Rough figures, taken from calculations and perturbed at random

With approximate HSE06, we obtain for an interstitial O atom adjacent to one O atom in an interstitial position in bixbyite Y2O3 a binding energy (positive if they attract) (O_i(-2) + O_i(0) → O_i–O_i(-2)) of 0.68 eV.

With approximate HSE06, we obtain for a vacancy on the oxygen site in alpha-Al2O3 [R-3c] a position of the +1/0 level above the VBM of 4.01 eV.

With approximate HSE06, we obtain for a Lu_Hf substitution paired with strontium at a hafnium site in monoclinic HfO2 [P21/c] (remark: the host may rearrange around Lu_Hf–Sr_Hf(0); the host may rearrange around Sr_Hf(0)) a binding energy with pair and constituents neutral of 1.08 eV.

With approximate HSE06, we obtain for Al substituting for Si paired with F at an interstitial site at nearest-neighbour distance in α-quartz SiO2 (remark: Al_Si–F_i can rearrange into a lower defect; F_i can rearrange into a lower defect) a pair binding energy (Al_Si(-1) + F_i(-1) → Al_Si–F_i(-2)) of -1.19 eV.

Calculations on interstitial Au atoms carrying total charge +1 in Si2N2O (orthorhombic) with approximate r2SCAN yield a migration barrier (along [0 0 1]) of 0.69 eV.

Calculations on Al on Si's site next to Pt on Si's site in silicon with approximate HSE06 yield a thermodynamic 0/-1 level above the valence band of 1.07 eV.

Calculations on the Hf_Al-Hf_Al pair in 2H-AlN with approximate HSE06 yield a binding energy of the neutral pair of 1.52 eV.

Calculations on S replacing an O atom next to a Zn atom at an interstitial site in zincite (ZnO) with approximate HSE06 yield a fixed-charge binding energy (q = +2) of 0.49 eV.

Calculations on substitutional silicon on the arsenic sublattice paired with a V_Ga vacancy in zinc-blende GaAs with approximate HSE06 (remark: Si_As–v_Ga can rearrange into a lower defect; v_Ga can rearrange into a lower defect) yield an energy gain upon Si_As(-1) + v_Ga(-1) → Si_As–v_Ga(-2) of 0.56 eV.

With approximate HSE06, we obtain for substitutional S on the O site directly beside one Sn atom in place of a host Ga atom in beta-Ga2O3 (remark: S_O–Sn_Ga(+5) may not be converged) a transition level above valence band (+5/+3) of 0.2 eV.